These calculated values have been blurred a little, so none is exact

approximate HSE06 run on orthorhombic Si2N2O, Na interstitial migration, q = +1 finished: migration barrier (along [0 0 1]) = 0.72 eV
approximate HSE06 run on monoclinic HfO2 (P2_1/c), C(O)–F(O) finished: transition level above valence band (+2/-1) = 2.75 eV
approximate HSE06 run on monoclinic ZrO2 (P2_1/c), Ca(Zr)–F(i) (remark: Ca_Zr–F_i(-1) can rearrange into a lower defect; the host may rearrange around Ca_Zr–F_i(-1); Ca_Zr–F_i can rearrange into a lower defect) finished: transition level above valence band (-1/-3) = 2.45 eV
approximate HSE06 run on cubic diamond (C), V(C)–V(C) finished: transition level above valence band (0/-1) = 2.67 eV
approximate r²SCAN run on Al2O3 (R-3c), Mg migration by the interstitial mechanism, corundum, charge +2 finished: migration barrier (in all three dimensions) = 2.89 eV
approximate HSE06 run on β-SiC, P(Si)–V(C) finished: binding energy (positive if they attract) (P_Si(+1) + v_C(0) + e⁻ → P_Si–v_C(0)) = 0.8 eV
approximate r²SCAN run on ordered ferroelectric HfZrO4, He interstitial migration, q = 0 finished: migration barrier (within the (0 1 0) plane) = 1.87 eV
approximate HSE06 run on Ge, B(Ge)–Si(Ge) finished: binding energy (positive if they attract) (between neutral defects) = -0.04 eV
approximate r²SCAN run on GaN (P63mc), Be migration by the vacancy mechanism, wurtzite, on Ga's site, paired with a vacancy of Ga, charge -4 (remark: The guest and the vacancy have formal charges of one sign, so they may repel, and be kept together only by the definition) finished: migration barrier (within the (0 0 1) plane) = 1.88 eV
approximate r²SCAN run on β-Si3N4, La interstitial migration, q = +3 finished: migration barrier (along [0 0 1]) = 0.43 eV
approximate HSE06 run on monoclinic Ga2O3, Zr(Ga)–H(i) finished: binding energy (positive if they attract) (between neutral defects) = 0.75 eV
approximate HSE06 run on low quartz (SiO2), F(i)–H(i) (remark: F_i can rearrange into a lower defect) finished: binding energy (positive if they attract) (F_i(-1) + H_i(-1) → F_i–H_i(-2)) = -0.39 eV
approximate HSE06 run on alpha-SnO (P4/nmm), F(O)–V(O) finished: transition level above valence band (+3/+1) = 0.61 eV
approximate HSE06 run on bixbyite In2O3, Zn(In)–Zn(In) (remark: the host may rearrange around Zn_In–Zn_In(+1); the host may rearrange around Zn_In(+1)) finished: binding energy (positive if they attract) (Zn_In(0) + Zn_In(+1) → Zn_In–Zn_In(+1)) = 1.05 eV
approximate HSE06 run on aluminum nitride (AlN), Zn(Al) finished: transition level below conduction band (0/-1) = 4.54 eV
approximate HSE06 run on bulk 2H-WSe2, Ge interstitial migration, q = +2 (remark: r2SCAN's barrier changed by -0.14 eV from the smaller supercell to the larger, so it may not be converged in the cell's size) finished: migration barrier (within the (0 0 1) plane) = 1 eV